## AgTa0.75Nb0.25O3/AgTaO3 on LSAT(001)
an ML model of a dielectric-dependent hybrid + SOC results
remark: this method failed a lab check
valence band discontinuity ΔEv (positive if higher in the first layer): 0.13 eV

## CaSn0.5Ge0.5O3/CaTiO3 on GdGaO3(001)
an ML model of a dielectric-dependent hybrid + SOC results
remark: this method failed a lab check
valence band discontinuity ΔEv (positive if higher in the first layer): -0.69 eV

## NaTaO3/KTa0.75Nb0.25O3 on CaTiO3(001)
an ML model of a dielectric-dependent hybrid + SOC results
remark: this method failed a lab check
valence band discontinuity ΔEv (positive if higher in the first layer): -0.22 eV

## Y0.5Bi0.5Sc0.5In0.5O3/SrSnO3 heterojunction (substrate: NdGaO3(001))
an ML model of a dielectric-dependent hybrid + SOC results
remark: this method failed a lab check
valence band discontinuity ΔEv (positive if higher in the first layer): 1.84 eV